Surrogate-model predictions

Formula & Theory & Remark & W$_{sep}$ [J/m2] \\
\hline
Pm-3m CoAl(110) on R-3m BaSiF6(11-20) & ML-estimated r²SCAN+rVV10 & this method failed a lab check: work of separation & 0.39 \\
LaCd(100) [Pm$\bar{3}$m] on TiB(210) [Pnma] & ML-estimated r²SCAN+rVV10 & - & 2.57 \\
Sr$_2$Ru$_3$O$_{10}$(10$\bar{1}$) [C2/m] on LiTl(100) [Pm$\bar{3}$m] & ML-estimated r²SCAN+rVV10 & - & 3.21 \\
FeSn(0001) [P6/mmm] on ZrNi$_3$(0001) [P6$_3$/mmc] & ML-estimated r²SCAN+rVV10 & - & 3.83 \\